The numbers that follow are not calculations or measurements: all are machine-learned estimates of what the specified method would give. Some random noise has been added.

The ML-estimated hybrid DFT (HSE06) result for the E_bind for neutral pair from neutral constituents (isolated defects minus complex) of a carbon–oxygen defect pair (Cᵢ–O_Si) in zinc-blende SiGe (ordered alloy phase) is 3.0 eV.
The binding energy of the added interstitial for silicon-I containing an extra S atom between lattice sites attached to a cluster of four Zn substituted next to a vacancy (remark: all defects neutral), according to ML-estimated hybrid DFT (HSE06), is 4.8 eV.
In this work, the binding energy (positive if they attract) (between neutral defects) for the S_Ge–Na_Si complex in zinc-blende Si₀.₅Ge₀.₅ (an ordered alloy) at the ML-estimated hybrid DFT (HSE06) level is 3.21 eV.
In the case of the complex formed when an interstitial Ti atom joins a complex of one vacancy and two Bi on adjoining lattice sites in α-Ge, the interstitial trapping energy (energy before capture minus energy after, neutral charge states throughout) from ML-estimated hybrid DFT (HSE06) is about 1.8 eV.
What does ML-estimated hybrid DFT (HSE06) give for the binding energy (positive if they attract) (between neutral defects) of the Cr(Ge)-Fe(i) associate in zinc-blende SiGe (ordered arrangement of the alloy atoms)? about 2.04 eV.
For tungsten at an interstitial site paired with substitutional tin on the germanium site in zinc-blende Si0.5Ge0.5 (ordered alloy phase), ML-estimated hybrid DFT (HSE06) gives the pairing energy (energy released on pairing) for neutral pair from neutral constituents as 0.1 eV.
Method: ML-estimated hybrid DFT (HSE06); property: neutral-interstitial binding energy; structure: diamond-cubic germanium (Fd-3m) containing interstitial Ag attached to a vacant site bordered by two S in substitutional positions; value: 2.61 eV.
This section concerns a calcium substitutional next to a silicon substitutional in diamond-cubic Ge (Fd-3m), whose complex binding energy for neutral pair from neutral constituents (positive means attraction) in ML-estimated hybrid DFT (HSE06) is 0.04 eV.
What does ML-estimated hybrid DFT (HSE06) give for the overall binding energy of a monovacancy with three Al and one In substituted in its first shell in diamond-cubic Ge (Fd-3m) (remark: all defects neutral)? 2.56 eV.
The value we adopt for the ML-estimated hybrid DFT (HSE06) binding energy (positive if they attract) (between neutral defects) of a pair made of the Ru interstitial and Pt replacing Si (Ru_i–Pt_Si) in zincblende Si0.5Ge0.5 (ordered alloy structure) is 1.6 eV.
